Surrogate-model predictions for real and hypothetical materials:

Ti2Mn3Na3O16 in Cm, No. 8 | ML-DFT-HSE06 | estimated band-gap energy: 2.13 eV